Approximate values from a learned model (not calculations):

ML-r2SCAN meta-GGA gives MgNi/ZrO$_2$ (remark: a learned potential made the glass) a work of adhesion W$_{ad}$ for rigid separation of 2.06 J m⁻².
ML-r2SCAN meta-GGA gives crystalline Cu$_3$W/Al$_2$O$_3$ (remark: a learned potential made the glass) a work of adhesion W$_{ad}$ for rigid separation of 1.70 J m⁻².